Estimates for ideal, clean interfaces

Task: estimate the estimated r2SCAN+rVV10 result for cubic La(111) covered by cubic Nb$_3$Pt(111).
Answer: work of separation 3.27 J/m²

Q: What does estimated r2SCAN+rVV10 give for monoclinic Nb$_6$C$_5$(021) covered by hexagonal TiB$_2$(10$\bar{1}$2)?
A: The work of separation is 3.73 J/m².

Q: What does estimated r2SCAN+rVV10 give for hexagonal Mg(10$\bar{1}$1) covered by α-Pt$_2$Si(100)?
A: The work of separation is 2.83 J/m².

Q: What does estimated r2SCAN+rVV10 give for cubic MgSe$_2$(100) covered by cubic KCl(100)?
A: The work of separation is 0.33 J/m².

Q: What does estimated r2SCAN+rVV10 give for Au(001) on AlPO4(10−12) (berlinite structure) (remark: this method failed a lab check: a work of adhesion's change between two substrates)?
A: The work of separation is 0.39 J/m².

Q: What does estimated r2SCAN+rVV10 give for rhombohedral B(01$\bar{1}$2) covered by cubic LaNi$_2$(110) (remark: this method failed a lab check: work of separation)?
A: The work of separation is 3.65 J/m².

Q: What does estimated r2SCAN+rVV10 give for cubic Mg$_2$Ge(111) covered by rhombohedral KErS$_2$(10$\bar{1}$4)?
A: The work of separation is 0.82 J/m².

Q: What does estimated r2SCAN+rVV10 give for P63/mmc YSF(0001) on P3121 BiPO4(0001)?
A: The work of separation is 1.25 J/m².

Q: What does estimated r2SCAN+rVV10 give for palmierite-type Sr$_3$V$_2$O$_8$(01$\bar{1}$2) covered by hexagonal Tc(0001) (remark: this method failed a lab check: work of separation)?
A: The work of separation is 1.07 J/m².

Q: What does estimated r2SCAN+rVV10 give for cubic SrCl$_2$(111) covered by tetragonal Pd$_4$S(100) (remark: this method failed a lab check: work of separation)?
A: The work of separation is 0.66 J/m².

Task: estimate the estimated r2SCAN+rVV10 result for marcasite-type NiSb$_2$(010) covered by rhombohedral Sb(0001).
Answer: work of separation 0.53 J/m²

Task: estimate the estimated r2SCAN+rVV10 result for Os(0001) deposited on spinel-structured MgAl$_2$O$_4$(001) (remark: this method failed a lab check: a work of adhesion's change between two substrates).
Answer: work of separation 0.9 J/m²